Machine-learning estimates for materials that may not exist:

With ML-r2SCAN, we obtain for tetragonal Ga8Pd4Y in I4/mmm, #139 a bulk modulus B of 121 GPa.
Calculations on Rb2Zn3SiSb4 in Ibam with ML-r2SCAN+rVV10 yield a formation energy of -0.26 eV/atom.
With an ML model of a dielectric-dependent hybrid + spin-orbit coupling, we obtain for β-Ga2O3/β-Al1.25Ga0.75O3 on β-Al1.25In0.25Ga0.5O3(−201) (remark: this method failed a lab check) a band offset CBM(second layer) − CBM(first layer) of 1.06 eV.
With ML-r2SCAN, we obtain for the (10-11) hexagonal FeNaO2 surface in P6_3mc, #186 a γ_surf of 0.93 J m-2.